Estimates from a network trained on simulations for possibly hypothetical materials:

* tetragonal NbCo2Al in #123: ML-r2SCAN DOS spin polarization at E_F 76 %
* tetragonal Y2Ir4GaAl3 in #115: ML-r2SCAN speed of sound (transverse waves) 1.9 km s⁻¹
* rhombohedral CuNO3 in #167: ML-r2SCAN shifted to the HSE06 gap direct absorption coefficient at 589 nm 35 per μm
* monoclinic LaHfTaO6 in #5: ML-r2SCAN shifted to the HSE06 gap limiting efficiency of a 0.5-micrometre-thick solar cell based on the direct absorption spectrum 0 %
* P4/mmm TiAlN2(001) [rock salt (100)] on Pm-3m BaSnO3(100): ML-r2SCAN+rVV10 with HSE06 band edges (remark: this method failed a lab check) hole injection barrier 3.4 eV
* Se3ZrO4 in C2/m: ML-r2SCAN+U shifted to the HSE06 gap E_onset (direct absorption, α = 1/μm) 2.6 eV
* K7SBr7Cl4 in I222: ML-r2SCAN+rVV10 shifted to the HSE06 gap direct absorption coefficient at 589 nm 0 per μm
* monoclinic Ba2ZnSbAs in #11: ML-r2SCAN with spin–orbit coupling valence-band spin-splitting coefficient α 0.000 eV Å
* tetragonal Ti8ScRh3 in #123: ML-r2SCAN speed of sound (transverse waves) 3.3 km s⁻¹
* orthorhombic Y2NiAgGa4 in #38: ML-r2SCAN average interband ε₂ between 800 and 2500 nm 31
* tetragonal RuPtO4 in #109: ML-r2SCAN F_vib(200 K) 69 meV/atom
* In3Ac5O12 in Ia-3d: ML-r2SCAN ∂E_g/∂p 15 meV/GPa